Machine-learning estimates (not first-principles results):

Sn8PdSrBa6O24 (space group Amm2) by ML-r2SCAN => optical dielectric constant 4.45
RaSe2O5 (space group P21/c) by ML-HSE06 => optical dielectric constant 3.15
NbPrNaKO5 (space group P4/nmm) by ML-r2SCAN => optical dielectric constant 3.35
In3ScNa4S8 (space group R-3m) by ML-r2SCAN and r2SCAN+rVV10 => optical dielectric constant 5.60
InMgSbO4 (space group P4122) by ML-r2SCAN+U and HSE06 => optical dielectric constant 4.08
Pt8Sr8PoTe7O48 (space group P312) by ML-r2SCAN => clamped-ion permittivity ε_∞ computed with the r2SCAN functional 4.18
PbGeS3 (space group P21/c) by ML-HSE06 => optical dielectric constant 6.64
Zn8Y2Ba2O13 (space group P1) by ML-r2SCAN and HSE06 => optical dielectric constant 3.68
Zn2Mn4MgCaO12 (space group R3) by ML-HSE06 => optical dielectric constant 5.74
calcium hydride chloride (space group P4/nmm) by ML-r2SCAN => optical dielectric constant 3.47
InS (space group I4/mmm) by ML-r2SCAN => optical dielectric constant 11.0
TaSbO5 (space group P-1) by ML-r2SCAN => clamped-ion permittivity ε_∞ computed with the r2SCAN functional 4.48
AgNaRbP (space group P21/m) by ML-r2SCAN => clamped-ion permittivity ε_∞ computed with the r2SCAN functional 6.85
Ga6SbIO14F2 (space group C2/m) by ML-HSE06 => optical dielectric constant 3.72
MnZnS2 (space group P-4m2) by ML-r2SCAN+U+rVV10 and HSE06 => optical dielectric constant 5.11
Ge3TiO8 (space group P21/c) by ML-r2SCAN => clamped-ion permittivity ε_∞ computed with the r2SCAN functional 4.79
Zn5Ca6O15 (space group P21) by ML-r2SCAN+U and HSE06 => optical dielectric constant 3.43
ScNa2SbSe4 (space group R-3m) by ML-HSE06 => optical dielectric constant 8.1
Tl2TiGe3O9 (space group P63/m) by ML-HSE06 => optical dielectric constant 4.01
FeOHCl (space group P21/c) by ML-r2SCAN+U and HSE06 => optical dielectric constant 3.15
Al2Cd3Si6O18 (space group Cccm) by ML-r2SCAN => clamped-ion permittivity ε_∞ computed with the r2SCAN functional 2.59
HgZr2S5 (space group Pnna) by ML-r2SCAN and r2SCAN+rVV10 => optical dielectric constant 8.3
Ca14VGa6Fe4O28 (space group P1) by ML-HSE06 => optical dielectric constant 3.75
Sr6La3Ga3Te5Se10 (space group P-1) by ML-r2SCAN and r2SCAN+rVV10 => optical dielectric constant 6.50